Values estimated by a neural network for materials that may not exist:

RbSmP4O12 (C2/c), at 300 K / ML-r2SCAN meta-GGA / lattice contribution to thermal conductivity in the isotopically pure limit: 1.29 W/(m·K)
Al1 Au1 Cu1 Ga1 Te4 (I-4), temperature: 300 / ML-r2SCAN+rVV10 / directionally averaged lattice thermal conductivity κ<sub>l</sub> at 300 K for a monoisotopic composition (Peierls–Boltzmann equation, r2SCAN): 1.08 W/(m·K)
Ba2Ag2ThTe5 (P-1), (001) surface, from the bulk band edges / ML-r2SCAN+rVV10 / ionization potential (IP): 4.69 eV
Mn<sub>3</sub>Au<sub>7</sub> intermetallic (C2/m) / ML-r2SCAN meta-GGA / heat of formation: -0.23 eV/atom